These calculated values have been blurred a little, so none is exact

At the approximate HSE06 level, S on O's site next to Zr on Si's site in alpha-quartz SiO2 in P3221 shows a E_B (neutral) of 0.18 eV.
At the approximate HSE06 level, a complex of the W vacancy and a vacant W site at nearest-neighbour separation in 2H-WS2 in P63/mmc (remark: v_W–v_W(-2) may not be converged; the host may rearrange around v_W–v_W(-1)) shows a E(-1/-2) − E_VBM of 1.13 eV.